Estimates for ideal, clean interfaces

1. cubic TbZn(100)/cubic TiC(100) interface: surrogate r²SCAN+rVV10 W_sep 2.6 J/m2
2. trigonal MgCl₂(0001)/orthorhombic Ba₂ZnAs₂(010) interface: surrogate r²SCAN+rVV10 W_sep 0.3 J/m2
3. hexagonal Mo₂GaC(101̄0)/cubic Mg₂Si(110) interface: surrogate r²SCAN+rVV10 (remark: this method failed a lab check: work of separation) W_sep 1.8 J/m2
4. CuZn(110) on Zr-ended SrZrO3(010) (orthorhombic perovskite structure): surrogate r²SCAN+rVV10 (remark: this method failed a lab check: a work of adhesion's change between two substrates) W_sep 1 J/m2
5. trigonal BaMg₂Sb₂(101̄1)/tetragonal Zr₃GeO₈(103) interface: surrogate r²SCAN+rVV10 W_sep 1.8 J/m2
6. tetragonal LaOF(101)/cubic BAs(111)B interface: surrogate r²SCAN+rVV10 W_sep 0.6 J/m2
7. hexagonal Co(101̄0)/tetragonal Ba₂ZrO₄(001) interface: surrogate r²SCAN+rVV10 (remark: this method failed a lab check: work of separation) W_sep 1.4 J/m2
8. tetragonal TiSb₂(101)/cubic TbMg(100) interface: surrogate r²SCAN+rVV10 W_sep 2.6 J/m2